{"formula": "Ba2Mn2Zn5Cu2S4O6", "sg": "P21/m", "case": "at 300 K", "xc": "ML-r2SCAN+rVV10", "kL (no isotope scattering) [W/(m·K)]": 1.39}
{"formula": "amorphous Zn59Mg28As13 oxide", "xc": "ML-r2SCAN+rVV10", "remark": "a learned potential made the glass", "energy of formation ΔEf [eV/atom]": -1.95}